crystal	space group	theory	elastic constant (C13) [GPa]
Y6SiO8(PO4)2	C2	ML-r²SCAN	93
Sr3La8Mg2Ni5Sn6	R-3m	ML-r²SCAN	30